the GaN(0001)–ZrPd3 interface was studied in ML-r²SCAN with HSE06 band edges (remark: this method failed a lab check), where its φBn equals 1.22 eV. the InP(100)–VIr3 interface was studied in ML-r²SCAN with HSE06 band edges (remark: this method failed a lab check), where its φBn equals 0.41 eV.